Estimated by a model fitted to DFT

GeO2 (P3121), interstitial B diffusion, α-quartz, charge +1
functional: estimated r2SCAN
diffusion barrier: 1.72 eV

rhombohedral LaAlO3, one Sn atom in place of a host La atom and the Ga_Al substitutional defect on neighbouring sites
functional: ML-estimated HSE06
pair binding energy at total charge -1: 0.06 eV

orthorhombic Si2N2O, empty Si lattice site immediately neighbouring S on the O sublattice
functional: estimated HSE06
energy released by the reaction S_O(0) + v_Si(-2) → S_O–v_Si(-2): 3.67 eV

α-quartz SiO2, Nb on Si's site next to interstitial Cr
functional: ML-estimated HSE06
binding energy (positive if they attract) (Fermi level at the valence band's top): -1.45 eV